Naples yellow (Pb2Sb2O7) (P3_121) by ML-DFT-r2SCAN → electronic permittivity 4.9
calcium selenogallate (CaGa2Se4) (P2_1/c) by ML-DFT-r2SCAN → mean lattice thermal conductivity with one isotope of each element at 300 K by the Boltzmann equation in r2SCAN 0.8 W/(m K)
KBi8Sb5Pd2O26 (C2/c), T/K = 300 by ML-DFT-r2SCAN → isotopically pure lattice thermal conductivity 1.3 W/(m K)
strontium ruthenium germanide SrRu2Ge2 (I4/mmm), Ge–Ru antisite pair, charge: 0 by ML-DFT-r2SCAN → energy to exchange two nearby atoms 3.5 eV
HfIn2Bi2Au9 (P42nm) by ML-DFT-r2SCAN → plasma frequency 4.3 eV
titanium gallium silicide TiGaSi (Cmcm) by ML-DFT-PBEsol → phonon-limited resistivity at 300 K 17 μΩ cm
Sc3Ru2In3 intermetallic (P6_3/mmc) by ML-DFT-HSE06 → predicted band gap 0.0 eV
TiSi2(010) [Cmcm] grown on rhombohedral TlBiS2(0001), coincidence cell 2 by ML-r²SCAN+rVV10 (remark: this method failed a lab check) → work of separation 0.8 J/m²